At the ML-DFT-r2SCAN level, Mg₃Be₃Hg₂Te₂S₁₂ in P2₁ shows a static dielectric constant of 11.8.